Within ML-r2SCAN, hexagonal LaPdSb (10-10) in P6_3/mmc, No. 194 is found to have an adsorption energy of N by r2SCAN of -0.40 eV.